Learned estimates of DFT results for known or invented materials:

ML-r2SCAN meta-GGA predicts that glassy SiO₂-HfO₂ (molar ratio 66:34) (remark: a learned potential made the glass) has a static dielectric constant of 6.81.